Machine-learning estimates, not calculations

formula, space group, system, method, migration barrier [eV]
corundum aluminum oxide, "R-3c, no. 167", "diffusion of interstitial carbon, q = +2", ML-predicted DFT (r2SCAN), 2.44
4H-silicon carbide, "P63mc, no. 186", "diffusion of interstitial indium, q = +3", surrogate DFT (r2SCAN), 2.28
Rh (rhodium metal), -, V_Rh-mediated Ca_Rh diffusion, ML-DFT (r2SCAN), 1.98
β-gallium(III) oxide, "C2/m, no. 12", "diffusion of interstitial tin, q = 0", ML-estimated DFT (r2SCAN), 0.68
rhombohedral LAO, "R-3c, no. 167", "diffusion of interstitial bromine, q = +1", ML-predicted DFT (r2SCAN), 1.5
zinc-blende ZnS, "F-43m, no. 216", "diffusion of interstitial fluorine, q = -1", ML-estimated DFT (r2SCAN), 1.2
InP (indium phosphide), -, "diffusion of interstitial vanadium, q = +4", ML-predicted DFT (r2SCAN), 1.9
Y2O3, Ia-3, "P migration by the interstitial mechanism, bixbyite, charge +5", ML-predicted DFT (r2SCAN), 2.6
polar orthorhombic hafnia, "Pca21, no. 29", "diffusion of interstitial arsenic, q = +1", surrogate hybrid DFT (HSE06), 1.42
GaP, F-43m, "Si migration by the interstitial mechanism, zinc-blende, charge +4", surrogate hybrid DFT (HSE06), 2.04
ZnO (zinc oxide), -, "diffusion of interstitial molybdenum, q = +1", ML-estimated DFT (r2SCAN), 1.07
AlAs (aluminum arsenide), -, "diffusion of interstitial copper, q = 0", ML-estimated DFT (r2SCAN), 0.39
wurtzite beryllium oxide, "P63mc, no. 186", "diffusion of interstitial boron, q = +1", surrogate DFT (r2SCAN), 1.24
C, Fd-3m, "Re migration by the vacancy mechanism, diamond-cubic, on C's site, paired with a vacancy of C, charge +1", surrogate DFT (r2SCAN), 8.21
bixbyite indium(III) oxide, "Ia-3, no. 206", "V_In-mediated Re_In diffusion, q = +1", surrogate DFT (r2SCAN), 3.35
Ge (germanium), -, "V_Ge-mediated I_Ge diffusion, q = -1", ML-estimated DFT (r2SCAN), 1.4
tetragonal zirconium dioxide, "P42/nmc, no. 137", "diffusion of interstitial chromium, q = 0", ML-estimated DFT (r2SCAN), 1.84
CdTe, F-43m, "Re migration by the vacancy mechanism, zinc-blende, on Cd's site, paired with a vacancy of Cd, charge -2", ML-estimated hybrid DFT (HSE06), 1.53
rock-salt zirconium nitride, "Fm-3m, no. 225", diffusion of interstitial boron, ML-predicted DFT (r2SCAN), 1.67
GaN, P63mc, "Ni migration by the interstitial mechanism, wurtzite, charge +3", ML-DFT (r2SCAN), 1.46
hexagonal lanthana, "P-3m1, no. 164", "diffusion of interstitial phosphorus, q = +3", ML-DFT (r2SCAN), 1.89
Si2N2O, Cmc21, "Fe migration by the interstitial mechanism, orthorhombic, charge +1", ML-predicted DFT (r2SCAN), 0.39
ZnTe (zinc telluride), -, "V_Zn-mediated Si_Zn diffusion, q = 0", surrogate hybrid DFT (HSE06), 1.85
α-quartz germania, "P3121, no. 152", "diffusion of interstitial niobium, q = +2", surrogate DFT (r2SCAN), 0.9